{"formula": "Au4Pd6Sc3Ca", "sg": "P2/m", "xc": "ML-r2SCAN meta-GGA", "predicted band gap [eV]": 0.0}
{"formula": "Y8BSn4S3", "sg": "R-3m", "xc": "ML-r²SCAN+rVV10", "bulk modulus [GPa]": 72}